Predictions of a model fitted to DFT for materials that may not exist

At the ML-DFT-r2SCAN level, Ta$_{3}$Ni on ZrO$_{2}$, interfacial oxygen 2 nm⁻² (remark: a learned potential made the glass; this method failed a lab check) shows an EWF of 3.91 eV.
At the ML-DFT-r2SCAN level, crystalline TiAlN$_{2}$ on HfSiO$_{4}$ (remark: a learned potential made the glass; this method failed a lab check) shows an EWF of 3.70 eV.
According to ML-DFT-r2SCAN, crystalline HfTl on HfO$_{2}$ (remark: a learned potential made the glass; this method failed a lab check) has an EWF of 3.59 eV.
According to ML-DFT-r2SCAN, Ta$_{3}$Tl on SiO$_{2}$ (remark: a learned potential made the glass; this method failed a lab check) has an EWF of 4.07 eV.
According to ML-DFT-r2SCAN, crystalline Al3Sn on amorphous HfO2 with 7 O/nm² between them (remark: a learned potential made the glass; this method failed a lab check) has an EWF of 3.61 eV.
At the ML-DFT-r2SCAN level, La3Pt on amorphous HfO2 (remark: a learned potential made the glass; this method failed a lab check) shows an EWF of 3.28 eV.
At the ML-DFT-r2SCAN level, CaIr on amorphous HfO2 (remark: a learned potential made the glass; this method failed a lab check) shows an EWF of 3.36 eV.
At the ML-DFT-r2SCAN level, TaBe on ZrO$_{2}$ (remark: a learned potential made the glass; this method failed a lab check) shows an EWF of 3.91 eV.